Estimated by a model fitted to DFT

Within ML-predicted r²SCAN+rVV10, a cubic HfRu (110)/hexagonal TaS<sub>2</sub> (0001) junction is found to have an ideal work of separation of 2.51 J/m^2.
Within ML-predicted r²SCAN+rVV10, P4/mmm PdHg(110) on F-43m GaAs(110) (remark: this method failed a lab check: work of separation) is found to have an ideal work of separation of 1.05 J/m^2.
Within ML-predicted r²SCAN+rVV10, R-3c Al2O3(0001) on P212121 ZnO2H2(010) is found to have an ideal work of separation of 1.93 J/m^2.
Within ML-predicted r²SCAN+rVV10, P63/mmc Cr2AlC(0001) on C2/c SnNb2O6(100) (remark: this method failed a lab check: work of separation) is found to have an ideal work of separation of 1.52 J/m^2.
a rhombohedral HgIn (01-12)/tetragonal Ta<sub>2</sub>Si (211) junction was studied in ML-predicted r²SCAN+rVV10, where its ideal work of separation equals 2.05 J/m^2.
Within ML-predicted r²SCAN+rVV10, P63/mmc Ti3Al(0001) on Pm-3m ThRh3(111) is found to have an ideal work of separation of 4.75 J/m^2.
a tetragonal Sn (100)/rhombohedral LiRhO<sub>2</sub> (10-14) junction was studied in ML-predicted r²SCAN+rVV10 (remark: this method failed a lab check: work of separation), where its ideal work of separation equals 1.7 J/m^2.
Pm-3m ZrRh3(100) on I-42d AgAlS2(110) was studied in ML-predicted r²SCAN+rVV10 (remark: this method failed a lab check: work of separation), where its ideal work of separation equals 2.33 J/m^2.
Within ML-predicted r²SCAN+rVV10, a cubic Co<sub>2</sub>MnGa (100)/fcc Ag (110) junction is found to have an ideal work of separation of 2.88 J/m^2.
Within ML-predicted r²SCAN+rVV10, a hexagonal Mg (10-11)/cubic Li<sub>2</sub>Se (111) junction (remark: this method failed a lab check: work of separation) is found to have an ideal work of separation of 0.32 J/m^2.
a bcc Li (110)/hexagonal MgTe (10-10) junction was studied in ML-predicted r²SCAN+rVV10 (remark: this method failed a lab check: work of separation), where its ideal work of separation equals 0.83 J/m^2.
P63/mmc ZrNi3(10-11) on C2/c BiVO4(11-1) was studied in ML-predicted r²SCAN+rVV10 (remark: this method failed a lab check: work of separation), where its ideal work of separation equals 3.26 J/m^2.
Fm-3m InTe(110) on Pnma SrTa2O6(100) was studied in ML-predicted r²SCAN+rVV10 (remark: this method failed a lab check: work of separation), where its ideal work of separation equals 0.58 J/m^2.
a Rh (001) coating on B-terminated aluminium diboride-structured AlB<sub>2</sub> (0001) was studied in ML-predicted r²SCAN+rVV10 (remark: this method has passed no lab check, and failed one on pairs that react), where its ideal work of separation equals 4.61 J/m^2.
Within ML-predicted r²SCAN+rVV10, a cubic LaPb<sub>3</sub> (110)/α-Ga (111) junction is found to have an ideal work of separation of 1.53 J/m^2.
Within ML-predicted r²SCAN+rVV10, a tetragonal Fe<sub>2</sub>B (001)/tetragonal Nb<sub>5</sub>Te<sub>4</sub> (110) junction is found to have an ideal work of separation of 2 J/m^2.